OsMo7Se16 [P-1] by ML-r2SCAN -> isotropic average of the lattice thermal conductivity tensor at 300 K without isotopic disorder (phonon Boltzmann equation, r2SCAN meta-GGA) 17.6 W/m-K
NbPdBi [I4/mmm, no. 139] by ML-r2SCAN -> shear modulus of elasticity 22.9 GPa